At the ML-r²SCAN+rVV10 with HSE06 band edges level, Fm-3m BaO(100) on I-42d CuGaS2(110) shows a VBO (film − the substrate) of -0.40 eV.